Calculated results with some random noise added

| crystal | case | functional | binding energy (energy released on pairing) for (Mg_{Hf}-Zr_{Hf})′′ from Mg_{Hf}′′ + Zr_{Hf}^× [eV] |
|---|---|---|---|
| ferroelectric orthorhombic HfO2 | (Mg_{Hf} + Zr_{Hf}) complex | approximate HSE06 hybrid DFT | -0.39 |